Task: estimate the ML-r2SCAN+rVV10 result for glassy 63SiO$_2$·21.2La$_2$O$_3$·15.8Al$_2$O$_3$ (remark: a learned potential made the glass).
Answer: Young modulus 80 GPa

Task: estimate the ML-r2SCAN+rVV10 result for glassy Te$_{59}$S$_{41}$ (remark: a learned potential made the glass).
Answer: Young modulus 17 GPa

Q: What does ML-r2SCAN give for amorphous Fe55B28Ta11Ga6 (remark: a learned potential made the glass; the modulus is about 15% above a fully relaxed glass's)?
A: The Young modulus is 187 GPa.

Q: What does ML-r2SCAN+rVV10 give for glassy La$_4$As$_{30}$Se$_{66}$ (remark: a learned potential made the glass)?
A: The Young modulus is 16 GPa.